Machine-learning estimates, not calculations

Crystal & Method & Remark & Separation work [J/m2] \\
\hline
P4132 Ta3Al2C(100) on F-43m LiZnN(100) & ML-r2SCAN+rVV10 & this method failed a lab check: work of separation & 3.04 \\